Estimates, from a fitted model

Columns: ML-estimated fundamental gap [eV]; ML-estimated volume per atom [Å³ per atom]; ML-estimated Debye temperature [K]; ML-estimated bulk modulus K [GPa]
KSrSi0.05C0.95O3F = 6.42 15.96 356 50
MnC2(SeN)2 = 3.85 20.2 198 19
SrTi0.2CoSn1.8O6 (C2/c) = 2.61 12.58 432 140
Rb7Na2As3 = 0.70 38.4 151 15
PrAgSe2 = 1.58 25.2 212 57
InCuGeO4 = 2.52 12.50 377 130
LaNb0.85Sb0.15O4 = 4.15 13.96 383 120
CsTbMgTe3 = 2.07 37.0 150 20